Task: estimate the ML-DFT (r2SCAN) result for Y<sub>2</sub>Pt<sub>4</sub>InSi<sub>3</sub> (space group P-4m2).
Answer: CIELAB lightness L* 72.3

Task: estimate the ML-DFT (r2SCAN) result for Ba<sub>2</sub>CoPd<sub>4</sub>Sn<sub>3</sub> (space group P-4m2).
Answer: CIELAB lightness L* 78.8

Q: What does ML-DFT (r2SCAN) give for KPtO<sub>3</sub> (space group R-3)?
A: The CIELAB lightness L* is 44.6.

Q: What does ML-DFT (r2SCAN) give for Fe2Ni6B (space group Fm-3m)?
A: The CIELAB lightness L* is 84.2.